In place of calculations or measurements, all entries below give a machine-learned model's estimate of what the named method would yield. Some random noise has been added.

The predicted association energy (energy released on pairing, with all species neutral) for the nearest-neighbour pair of the O-on-N substitution and an extra Mn atom between lattice sites in GaN, using ML-HSE06, is 0.9 eV.
For the Rh(001)/baddeleyite-type HfO2(-111) junction incorporating B at a dose of 3.4e14 cm^-2 (remark: not checked against measurements), ML-r2SCAN gives the relaxed separation work (lower of the values for leaving the impurity on the film or on the substrate) as 1.02 J/m².
For SiGe containing Na at a site normally held by Si and B on the Si sublattice as nearest neighbours, the ML-HSE06 binding energy (neutral pair relative to its separate neutral parts, positive if bound) is 0.86 eV.
The ML-HSE06 number for the pair stabilization energy (energy saved by combining two neutral defects into a neutral complex) of substitutional In on the W site and the Na_i defect in adjacent positions in the bulk 2H-WS2 lattice is about 1.7 eV.
The entry for TiAl(101) on anti-rutile-type Ti2N(101) with 6.2e14 atoms/cm² of F trapped beneath the film (remark: this method has passed no lab check, and failed one on pairs that react) records the ML-r2SCAN+rVV10 work of separation as about 1.30 J/m2.
For the Be_Si substitutional defect at the PtGe2 (CaCl2 type)/Si(001) interface (remark: an idealized interface), the segregation energy expected from ML-r2SCAN is -2.2 eV.
We consider substitutional Zr on the Zn site next to Bi substituting for S in zinc-blende ZnS (remark: all defects neutral), for which the ML-HSE06 binding energy is 2.96 eV.
Q: What is the ML-r2SCAN segregation energy (negative when the best interface site is more stable than a site inside the semiconductor) for the N-on-Si substitution at the interface that Si(001) forms with HfRu (relaxed from COD 1538250) (remark: an idealized interface)? A: -1.8 eV.
Property: defect-pair binding energy (all species neutral, positive for attraction); system: a defect pair in β-Si3N4 with Te occupying one N site next to the Ta-on-Si substitution; ML-HSE06 value: 0.6 eV.
With exchange and correlation described by ML-HSE06, the neutral complex binding energy for monolayer MoSe2 containing Pd substituting for Mo and P substituting for Se as nearest neighbours is about 0.82 eV.
The ML-r2SCAN number for the work of separation (relaxed, with the impurity staying on whichever surface gives the lower energy) of the TiN(001)/N-ended tungsten carbide-type TaN(10-12) junction incorporating a sheet density of 1.2e15 N atoms per cm² (remark: not checked against measurements) is 0.2 J/m².
For the Pt adatom in the first coordination shell of an adsorbed Fe atom in monolayer WSe2, the ML-HSE06 pair stabilization energy (energy saved by combining two neutral defects into a neutral complex) is 2.1 eV.
In this work, the binding energy (cost of moving the two defects far apart, all species neutral) for bulk 2H-MoS2 containing one F atom in an interstitial position and Cl substituting for S as nearest neighbours at the ML-HSE06 level is about 1.35 eV.
